Machine-learning estimates, not calculations

According to ML-estimated r2SCAN meta-GGA, Cu migration by the interstitial mechanism in HfO2 (Pca21) (polar orthorhombic, charge 0) has a migration barrier of 1.24 eV.

At the surrogate HSE06 hybrid DFT level, a complex of Mn at the Al position and the vanadium interstitial in w-aluminum nitride shows an E_bind (energy cost of separating the pair) for neutral pair from neutral constituents of 3.41 eV.

At the surrogate HSE06 hybrid DFT level, the Be-N pair (Be_Si–N_i) in 4H-silicon carbide (P6_3mc) (remark: shallow levels aren't counted) shows a (−/2−) level relative to the valence band maximum of 2.58 eV.

According to surrogate HSE06 hybrid DFT, the O-Cu pair (O_Sb–Cu_i) in zinc-blende gallium antimonide (F-43m) has an E_bind (energy cost of separating the pair) for neutral pair from neutral constituents of 1.05 eV.

According to ML-estimated HSE06 hybrid DFT, the Sn-Cl pair (Sn_W–Cl_i) in tungstenite (tungsten disulfide) (P6_3/mmc) has an E_bind (energy cost of separating the pair) for neutral pair from neutral constituents of 1.47 eV.

At the ML-predicted HSE06 hybrid DFT level, the Fe-H pair (Fe_i–H_i) in IGZO (InGaZnO4) (P2/m) (alloy in an ordered configuration) shows an E_bind (energy cost of separating the pair) for neutral pair from neutral constituents of 0.35 eV.

According to ML-predicted HSE06 hybrid DFT, Fe on Al's site next to Si on Al's site in α-Al2O3 (R-3c) has an E_bind (energy cost of separating the pair) for Fe_Al^{-} + Si_Al^{+} -> (Fe_Al–Si_Al)^{0} of 0.63 eV.

At the ML-HSE06 hybrid DFT level, the P-Pd pair (P_Si–Pd_Ge) in zinc-blende Si0.5Ge0.5 (alloy in an ordered configuration) (remark: shallow levels aren't counted) shows a (+/0) level relative to the valence band maximum of 0.27 eV.

According to ML-estimated r2SCAN meta-GGA, interstitial As (As_i) diffusion in copper(I) oxide (Cu2O) (Pn-3m) (cuprite, q=+3) has a migration barrier of 1.04 eV.

At the surrogate HSE06 hybrid DFT level, the Mg-N pair (Mg_Al–N_As) in zinc-blende aluminum arsenide (F-43m) shows an E_bind (energy cost of separating the pair) for Mg_Al^{-} + N_As^{0} -> (Mg_Al–N_As)^{-} of 0.71 eV.

According to surrogate HSE06 hybrid DFT, the Ba-Zn pair (Ba_Ga–Zn_Ga) in zinc-blende gallium arsenide has an E_bind (energy cost of separating the pair) for Ba_Ga^{+} + Zn_Ga^{-} -> (Ba_Ga–Zn_Ga)^{0} of 0.45 eV.

At the estimated HSE06 hybrid DFT level, the C-vacancy pair (C_Te–Vac_Cd) in zinc-blende cadmium telluride shows an E_bind (energy cost of separating the pair) for neutral pair from neutral constituents of 0.88 eV.

At the ML-estimated HSE06 hybrid DFT level, the Zr-Fe pair (Zr_Si–Fe_i) in disilicon dinitride oxide (Si2N2O) (Cmc2_1) shows an E_bind (energy cost of separating the pair) for Zr_Si^{0} + Fe_i^{0} -> (Zr_Si–Fe_i)^{0} of 0.7 eV.

At the ML-estimated r2SCAN meta-GGA level, interstitial Sb (Sb_i) diffusion in boron arsenide (BAs) (F-43m) (zinc-blende, q=+1) shows a migration barrier of 1.62 eV.

At the ML-r2SCAN meta-GGA level, diffusion of Ti-site Ca via Ti vacancies in titanium dioxide (TiO2) (I4_1/amd) (anatase, q=-6) shows a migration barrier of 2.16 eV.

At the ML-estimated HSE06 hybrid DFT level, the Ga-Sc pair (Ga_P–Sc_In) in ZB indium phosphide shows an E_bind (energy cost of separating the pair) for neutral pair from neutral constituents of 0.23 eV.

According to ML-estimated HSE06 hybrid DFT, the C-Mn pair (C_Zr–Mn_i) in monoclinic zirconium dioxide (remark: shallow levels aren't counted) has a (3+/2+) level relative to the valence band maximum of 2.12 eV.

According to ML-HSE06 hybrid DFT, the Al-Mn pair (Al_Sn–Mn_i) in α-tin monoxide (remark: shallow levels aren't counted) has a (2+/+) level relative to the valence band maximum of 0.41 eV.

According to ML-HSE06 hybrid DFT, interstitial In (In_i) diffusion in STO (SrTiO3) (I4/mcm) (tetragonal, q=+1) has a migration barrier of 1.01 eV.

At the ML-HSE06 hybrid DFT level, the Be-Na pair (Be_Mo–Na_Mo) in molybdenite (molybdenum disulphide) (P6_3/mmc) shows an E_bind (energy cost of separating the pair) for Fermi energy at the conduction band edge of -1.07 eV.

At the ML-estimated HSE06 hybrid DFT level, the Sc-Ga pair (Sc_Ga–Ga_i) in β-gallium(III) oxide (remark: shallow levels aren't counted) shows a (3+/+) level relative to the valence band maximum of 3.64 eV.

At the estimated HSE06 hybrid DFT level, the As-Zr pair (As_Mg–Zr_Mg) in magnesium oxide (MgO) (Fm-3m) (remark: shallow levels aren't counted) shows a (4+/3+) level relative to the valence band maximum of 1.49 eV.

At the surrogate HSE06 hybrid DFT level, Be on Ge's site next to Sr on Ge's site in alpha-quartz GeO2 (P3121) shows an E_bind (energy cost of separating the pair) for Be_Ge^{0} + Sr_Ge^{+} -> (Be_Ge–Sr_Ge)^{+} of 2.92 eV.

At the estimated HSE06 hybrid DFT level, the Sb-vacancy pair (Sb_Zr–Vac_Zr) in ordered Hf0.5Zr0.5O2 (Pc) (alloy in an ordered configuration) shows an E_bind (energy cost of separating the pair) for Fermi energy at mid-gap of 0.93 eV.

According to ML-predicted r2SCAN meta-GGA, F migration by the interstitial mechanism in ZnS (F-43m) (zinc-blende, charge -1) has a migration barrier of 1.24 eV.

According to ML-HSE06 hybrid DFT, the Mg-Cr pair (Mg_Si–Cr_i) in quartz (silica) (P3_221) (remark: shallow levels aren't counted) has a (0/−) level relative to the valence band maximum of 3.75 eV.

According to ML-estimated r2SCAN meta-GGA, interstitial Ni (Ni_i) diffusion in lanthana (La2O3) (P-3m1) (hexagonal, q=+1) has a migration barrier of 0.65 eV.

At the ML-estimated HSE06 hybrid DFT level, the P-Cu pair (P_Si–Cu_i) in diamond cubic silicon shows an E_bind (energy cost of separating the pair) for Fermi energy at mid-gap of -0.41 eV.

At the surrogate r2SCAN meta-GGA level, interstitial Nb (Nb_i) diffusion in yttria (Y2O3) (Ia-3) (bixbyite, q=+5) shows a migration barrier of 2.35 eV.

According to surrogate HSE06 hybrid DFT, the Sc-Te pair (Sc_Ga–Te_P) in zinc-blende gallium phosphide (F-43m) has an E_bind (energy cost of separating the pair) for Fermi energy at mid-gap of 0.07 eV.

At the estimated HSE06 hybrid DFT level, the Ge-Cu pair (Ge_In–Cu_i) in CuAu-type In0.5Ga0.5As (alloy in an ordered configuration) (remark: shallow levels aren't counted) shows a (2+/0) level's depth below the conduction band minimum of 0 eV.

According to ML-estimated r2SCAN meta-GGA, C migration by the interstitial mechanism in ZnSe (F-43m) (zinc-blende, charge -2) has a migration barrier of 1.06 eV.